The numbers that follow are not calculations or measurements: all are machine-learned estimates of what the specified method would give. Some random noise has been added.

For a vacancy of Sn next to C on Sn's site in rutile SnO2 (P42/mnm), ML-estimated DFT-HSE06 gives the binding energy Eb for neutral pair from neutral constituents (> 0 is attractive) as 1.12 eV.
If ML-estimated DFT-HSE06 is used for Fe at an interstitial site complexed with Nb at an interstitial site in antiferrodistortive strontium titanate, the resulting binding energy (positive if they attract) (between neutral defects) is about 1.4 eV.
Within ML-estimated DFT-HSE06, the binding energy (positive if they attract) (between neutral defects) for an interstitial Ru atom complexed with an interstitial Ti atom (Ru<sub>i</sub>–Ti<sub>i</sub>) in ZnTe comes to 2.1 eV.
Checked the ML-estimated DFT-HSE06 binding energy of the complex (energy cost of separating the pair) for neutral defects for the (As(O)–Liᵢ) defect complex in tetragonal GeO₂ and got 1.8 eV.
Q: What is the ML-estimated DFT-HSE06 pair binding energy (neutral pair from neutral constituents, positive means attraction) for the nitrogen-arsenic pair (N_O–As_O) in monoclinic gallium sesquioxide? A: about 0.4 eV.
Entry for the vacancy–Ta complex (V_P–Taᵢ) in zinc-blende GaP (F4̄3m, #216): ML-estimated DFT-HSE06 E_b (neutral pair from neutral constituents, energy released on pairing) = about 2.8 eV.
With the ML-estimated DFT-HSE06 functional, the complex binding energy (positive = bound) for neutral pair from neutral constituents for a niobium–nickel defect pair (Nb$_\text{i}$–Ni$_\text{Ga}$) in CuAu-I ordered In$_{0.5}$Ga$_{0.5}$As (No. 115, modeled as an ordered alloy) works out to about 2.0 eV.
ML-estimated DFT-HSE06 binding energy (positive if they attract) (between neutral defects) for the (V_Zn–Cr_Zn) defect complex in B4 ZnO: about 3.4 eV.
The binding energy (positive if they attract) (between neutral defects) for an O–As defect pair (O_i–As_O) in rhombohedral lanthanum aluminate (R-3c, No. 167), according to ML-estimated DFT-HSE06, is about 1.5 eV.
In ML-estimated DFT-HSE06, the binding energy (positive if they attract) (between neutral defects) associated with the Au–Ti complex (Au_i–Ti_Al) in wurtzite aluminum nitride (P63mc) is 3.26 eV.
The short answer is that the ML-estimated DFT-HSE06 binding energy (positive if they attract) (between neutral defects) for a Sc–Ni defect pair (Sc(Zn)–Niᵢ) in zinc(II) selenide is about 1.25 eV.
For a Cu–Bi defect pair (Cu_Y–Bi_O) in cubic Y₂O₃ (Ia-3), we find the ML-estimated DFT-HSE06 pairing energy (energy released on pairing) for neutral defects to be 3.5 eV.
The ML-estimated DFT-HSE06 number for the binding energy (> 0 is attractive) for neutral pair from neutral constituents of the La-H pair (La(Si)–H(i)) in zircon-type ZrSiO4 is 5.6 eV.
Note that the ML-estimated DFT-HSE06 binding energy for neutral defects (> 0 is attractive) for a Hf(i)-Hf(Ge) pair in tetragonal germanium dioxide is 0.19 eV.
Using ML-estimated DFT-HSE06, we find that the binding energy for neutral pair from neutral constituents (positive = bound) for the complex formed by substitutional P on the O site and substitutional Li on the Zr site in ordered Hf₀.₅Zr₀.₅O₂ (Pc, ordered arrangement of the alloy atoms) is 5.7 eV.
For Cu at an interstitial site paired with F at an interstitial site (Cu_{i}–F_{i}) in rutile (titanium dioxide), ML-estimated DFT-HSE06 gives the association energy (isolated defects minus complex) for neutral defects as 2.47 eV.
ML-estimated DFT-HSE06 complex binding energy (neutral pair from neutral constituents, positive means attraction) for Sc on In's site next to interstitial Cl in CuAu-I ordered InGaAs2 (P-4m2, an ordered alloy): about 0.80 eV.
The pair binding energy (isolated defects minus complex) for neutral defects obtained with ML-estimated DFT-HSE06 for a Sb–Ag defect pair (Sb_S–Ag_W) in tungstenite (tungsten(IV) sulfide) (P6₃/mmc) is 0.7 eV.
